Estimates, from a fitted model

# ML-estimated lattice constant a [ångströms]; ML-estimated enthalpy of formation [eV atom⁻¹]
Nb8.87Fe4.13 (R-3m) is 4.82 -0.05
Ba3CaSe4 (Fm-3m) is 6.7 -2.30
ErZnGaO4 (R-3m) is 3.54 -2.77
Ti0.8Hf0.2Se2 (P-3m1) is 3.59 -1.26
LuGePd3 (Pm-3m) is 5.80 -0.86
KLa3H6Se2O14 (R-3m) is 7.8 -2.03
P0.8V0.2O0.86 (Fm-3m) is 10.0 -1.70
Cu2ZnSn0.17Si0.83Se4 (I-42m) is 5.60 -0.51
K1.4Li0.6La2Ti3O10 (I4/mmm) is 3.79 -3.32
TmAuSi (P63mc) is 4.26 -0.82
Ba2MgN2 (I4/mmm) is 4.50 -0.69
CeGeBO5 (P31) is 7.0 -2.89
EuTb3Si (I4/mmm) is 5.62 -0.45
FeC2O4 (Fd-3m) is 9.7 -1.35
ZrTa2Ga20 (Fd-3m) is 11.7 -0.20
In8C3N4 (R3m) is 3.73 0.13